A fitted model's guesses for possibly hypothetical materials (not first-principles results).

When the Fe3Rh5(2 2 1) surface (No. 65) is calculated with ML-r²SCAN, the energy of oxygen adsorption with the regularized-restored SCAN (r²SCAN) functional is -0.4 eV.

When the Bi2O7Pu2(1 0 0) surface (No. 227) is calculated with ML-RPBE, the E_ads(C) from RPBE is 4.3 eV.

We ran an ML model of the study of adsorption in HSE06 (starting from r²SCAN+rVV10's structures) on the CaRu5(10-10) surface (No. 191) and found that its HSE06 adsorption energy of COOH is -2.2 eV.

We ran an ML model of the study of adsorption in HSE06 (starting from r²SCAN's structures) on the (001) surface of Sr2Ca3Zn2 (C2/m) and found that its S adsorption energy (HSE06) is -3.0 eV.

We ran an ML model of the study of adsorption in HSE06+D4 (starting from r²SCAN's structures) on the As2Mo3Pt2(0001) surface (No. 194) and found that its ΔE_ads(CO) at the HSE06-D4 level is -1.4 eV.

When the (100) surface of Ca5Au2Bi (I4/mcm) is calculated with ML-RPBE, the E_ads(H) from RPBE is -0.6 eV.

When the CdNi2Pd2(2 0 1) surface (No. 127) is calculated with ML-r²SCAN, the energy of fluorine adsorption with the regularized-restored SCAN (r²SCAN) functional is -0.6 eV.

We ran ML-RPBE on the B3La2Mn7(20-21) surface (No. 191) and found that its E_ads(S) from RPBE is -2.9 eV.

When the Cu3Ga4MnY2(1 1 2) surface (No. 115) is calculated with ML-RPBE, the E_ads(H) from RPBE is -0.5 eV.

We ran ML-RPBE on the (100) surface of Sc2Al2IrAu3 (Pmm2) and found that its E_ads of OH (RPBE) is -1.4 eV.

When the Se2W(0001) surface (No. 194) is calculated with ML-r²SCAN, the energy of fluorine adsorption with the regularized-restored SCAN (r²SCAN) functional is 1.3 eV.

We ran ML-r²SCAN on the Cr4Fe3(0001) surface (No. 176) and found that its adsorption energy of NH3 calculated with the r²SCAN functional is -1.1 eV.

We ran ML-r²SCAN on the N4TaZr2(1 0 -3) surface (No. 11) and found that its adsorption energy of H2O calculated with the r²SCAN functional is -1.1 eV.

When the AlCSc2SiTh2(0 0 1) surface (No. 12) is calculated with ML-RPBE, the E_ads(N) from RPBE is -1.7 eV.

When the Au4C9Pb6Zr12(0001) surface (No. 162) is calculated with ML-r²SCAN, the adsorption energy of H2O calculated with the r²SCAN functional is -0.3 eV.

When the (210) surface of Y6PdTe2 (Pnma) is calculated with ML-BEEF-vdW, on RPBE's structures, the H adsorption energy (BEEF-vdW) is -1.0 eV.

We ran an ML model of the study of adsorption in HSE06+D4 (starting from r²SCAN+rVV10's structures) on the O4Rb2Te(2 1 -1) surface (No. 14) and found that its ΔE_ads(CO) at the HSE06-D4 level is -0.6 eV.

When the (103) surface of AgZr2O2 (I4/mmm) is calculated with ML-RPBE, the E_ads(H) from RPBE is -0.5 eV.

We ran ML-r²SCAN on the In3LaMgRu(0 0 1) surface (No. 51) and found that its energy of hydrogen adsorption with the regularized-restored SCAN (r²SCAN) functional is -0.4 eV.

When the ordered K1.5Na1.5TaTe1.5SeS1.5(1 1 -1) surface (No. 5) is calculated with an ML model of the study of adsorption in HSE06 (starting from r²SCAN+rVV10's structures), the H adsorption energy (HSE06) is 0.6 eV.

We ran ML-RPBE on the (11-20) surface of LaTe (P-6m2) and found that its E_ads(H) from RPBE is -0.5 eV.

We ran ML-r²SCAN on the (100) surface of SrBiO3 (Pm-3m) and found that its adsorption energy of NH3 calculated with the r²SCAN functional is -1.0 eV.

When the Au8GaZn2(1 1 1) surface (No. 12) is calculated with an ML model of the study of adsorption in HSE06 (starting from r²SCAN's structures), the HSE06 adsorption energy of NH3 is -0.7 eV.

When the CFe2InMn(1 1 0) surface (No. 123) is calculated with an ML model of the study of adsorption in HSE06+D4 (starting from r²SCAN+rVV10's structures), the adsorption energy ΔE_O calculated with HSE06+D4 is -0.4 eV.

When the As5Zr4(10-15) surface (No. 194) is calculated with ML-RPBE, the E_ads(N) from RPBE is -0.3 eV.

When the N2Nb3(10-10) surface (No. 193) is calculated with ML-BEEF-vdW, on RPBE's structures, the O adsorption energy (BEEF-vdW) is -2.4 eV.

When the (010) surface of TlLa2SbO6 (P21/c) is calculated with ML-RPBE, the E_ads(O) from RPBE is 2.1 eV.

When the Co5La2Sn3(0 1 0) surface (No. 65) is calculated with an ML model of the study of adsorption in HSE06 (starting from r²SCAN's structures), the O adsorption energy (HSE06) is -1.2 eV.

We ran ML-RPBE on the Au6CsCuS3Sc2(1 0 1) surface (No. 62) and found that its E_ads(H) from RPBE is 0.0 eV.

We ran ML-RPBE on the (100) surface of AgB2AsRh5Au (I4/m) and found that its E_ads of CO (RPBE) is -1.5 eV.

When the Br6SSc4(0 1 0) surface (No. 2) is calculated with ML-RPBE, the E_ads of OOH (RPBE) is 2.8 eV.

We ran ML-r²SCAN on the BiMo3Te2(0 1 0) surface (No. 8) and found that its energy of fluorine adsorption with the regularized-restored SCAN (r²SCAN) functional is -0.7 eV.